Crystal & Functional & Electron Schottky barrier [eV] \\
\hline
Ni(001)/NaTaO$_3$(010) & ML-r2SCAN+rVV10 with HSE06 band edges & 0.43 \\
Sb(0001)/La$_2$SiO$_5$(100) & ML-r2SCAN+rVV10 with HSE06 band edges & 3.65 \\
Pt$_3$Sn(111)/LiYF$_4$(112) & ML-r2SCAN+rVV10 with HSE06 band edges & 4.71 \\
CoAl(110) on NaTaO3(010) (orthorhombic perovskite structure) & ML-r2SCAN+rVV10 with HSE06 band edges & 0.42 \\
Cu(111)/tetragonal zirconia-type ZrO$_2$(101) & ML-r2SCAN+rVV10 with HSE06 band edges & 1.67 \\
Os(0001)/Hf-terminated SrHfO$_3$(101) & ML-r2SCAN+rVV10 with HSE06 band edges & 2.89 \\
Bi(0001)/Ta$_2$O$_5$(110) & ML-r2SCAN+rVV10 with HSE06 band edges & 2.15 \\
Ag(001)/Nb$_2$O$_5$(111) & ML-r2SCAN+rVV10 with HSE06 band edges & 0.49 \\